# Machine-learning estimates (not first-principles results)

1. a-Si0.13Te0.75Se0.08S0.04: ML-r2SCAN with HSE06's shift (remark: a learned potential made the glass; this method failed a lab check) predicted Tauc optical gap 0.70 eV
2. Cr5Ga3 [P63/mcm], (11-22) surface: ML-r²SCAN work function 4.29 eV
3. amorphous S75Ca25 oxynitride with 61% N: ML-r2SCAN with HSE06's shift (remark: a learned potential made the glass; this method failed a lab check) predicted Tauc optical gap 4.47 eV
4. SrHf4(AsO4)6 [R-3], at 300 K: ML-r²SCAN κL (isotopically pure) 0.86 W/(m·K)
5. HfSi4Ti3 [Pm]: ML-r²SCAN plasma frequency ωp 2.39 eV
6. BaGa2Ir4 [Cmmm], (131) surface plane: ML-r²SCAN work function 3.84 eV
7. BiO5Sc2 [Cc]: ML-r²SCAN hole mass 5.9 m_0
8. a-LaSiOxNy (La:Si = 78:22, O:N = 56:44): ML-r2SCAN+rVV10 (remark: a learned potential made the glass) formation energy -2.62 eV/atom
9. Bi [R-3m], dilute Co solute: ML-r2SCAN+rVV10 enthalpy of solution from the pure element 2.28 eV
10. F-43m BAs(110) on Pnnm RuSb2(010): ML-r2SCAN+rVV10 with HSE06 band edges ΔEv (film relative to the substrate) 0.21 eV
11. Ca6CrO8 [Fm-3m], native calcium interstitial: an ML model of the study of a defect (r2SCAN, against HSE06's band edges, with one trapped carrier's self-interaction removed) (remark: further charges may be stable) mid-gap defect formation energy in the most favourable chemical-potential limit 0.11 eV
12. Cu2In14Ta3YZr36 [C2/m]: ML-r²SCAN shear modulus 47.6 GPa
13. Al2Ga4Ge4LaMn [P6/mmm], (10-10) surface plane: ML-r²SCAN surface energy γ 0.81 J/m²
14. crystalline HfTiN2 on amorphous ZrO2: ML-r²SCAN (remark: a learned potential made the glass; this method failed a lab check) gate electrode EWF 3.54 eV
15. interface of In0.125Al0.875As with MgS0.8125Se0.1875 on a (110) GaP substrate: ML-HSE06 + SOC (remark: this method failed a lab check) ΔEv (first layer relative to the second layer) 2.17 eV
16. Cr2O6W [P4_2/mnm]: ML-PBEsol+U high-frequency relative permittivity 7.04
17. ML α-In2Se3 (octahedral In down) supported on 1T-TaSe2: ML-r2SCAN+rVV10 ideal work of separation (unrelaxed) 0.26 J/m²
18. CaGaRh3Si [P-6m2]: ML-r²SCAN predicted energy gap 0.00 eV
19. HgMgS4Zn2 [I-42m]: ML-r2SCAN+rVV10 average LTC at 300 K excluding isotope scattering, from r2SCAN Boltzmann transport calculations 3.7 W/(m·K)
20. MgCrZr2N4 [I-4m2], neutral Zr vacancy, Zr-rich: ML-r²SCAN ΔEf 4.31 eV
21. Ba8O48Ta14TcW [C2], neutral oxygen vacancy, μ_O at the O-rich limit: ML-r²SCAN ΔEf 4.68 eV
22. a-Fe0.52Co0.05B0.43: ML-r²SCAN (remark: a learned potential made the glass) formation energy -0.04 eV/atom
23. amorphous Sb81B14Al5 oxynitride with 15% N: ML-r2SCAN+rVV10 (remark: a learned potential made the glass) Young's modulus (Y) 52.9 GPa
24. Cu15HgLaO64Sr39 [C2]: ML-r2SCAN+U predicted energy gap 0.69 eV